Output of a DFT surrogate for known or invented materials (not simulated directly)

[ML-r²SCAN] LaRh3 on ZnTe(001): specific interfacial energy = -0.41 J/m^2
[ML-r²SCAN] Sc₂Pt contact to Si(100): specific interfacial energy = 0.13 J/m^2
[ML-r²SCAN] Pt₃Ga contact to In₂AsP(110): specific interfacial energy = 0.28 J/m^2
[ML-r²SCAN] HfSi₂ contact to N-terminated diamond(110): specific interfacial energy = 4.52 J/m^2
[ML-r²SCAN] PtGe₂ contact to AlP(001): specific interfacial energy = 0.77 J/m^2
[ML-r²SCAN] Nb₃Pt contact to 4H-SiC(000-1): specific interfacial energy = 1.60 J/m^2
[ML-r²SCAN] PdH contact to AlGaSb₂(001): specific interfacial energy = -0.71 J/m^2
[ML-r²SCAN] ZrW₂ contact to GaP(110): specific interfacial energy = 0.08 J/m^2
[ML-r²SCAN] Ru₂B₃ contact to ZnS(001): specific interfacial energy = 1.47 J/m^2
[ML-r²SCAN] WIr₃ contact to Si(110), with Se segregated at the interface: specific interfacial energy = 0.30 J/m^2
[ML-r²SCAN] ScZn contact to Si(111): specific interfacial energy = -0.02 J/m^2
[ML-r²SCAN] Ta₂Ni contact to Ge(110): specific interfacial energy = 0.73 J/m^2
[ML-r²SCAN] PtGe2 on SiGe(001): specific interfacial energy = 0.70 J/m^2
[ML-r²SCAN] Ru₂B₃ contact to BeTe(110): specific interfacial energy = 1.41 J/m^2
[ML-r²SCAN] α-FeSi₂ contact to ZnTe(001): specific interfacial energy = 1.83 J/m^2
[ML-r²SCAN] NbIr3 on AlAs(001): specific interfacial energy = 1.11 J/m^2